Na5IAt4 [R-3m], (10-11) surface plane | ML-r²SCAN | surface formation energy 0.18 J/m2